Predictions of a model fitted to DFT for known or invented materials (not simulated directly)

Within ML-r2SCAN+rVV10, a LaAuSnTe$_{3}$(010) slab (space group #11) is found to have an estimated E$_{g}$,surf of 0.63 eV.
The (001) surface of RbDyNiWO6 (space group P21) was studied in ML-r2SCAN+U (remark: 4f levels left out), where its estimated E$_{g}$,surf equals 3.06 eV.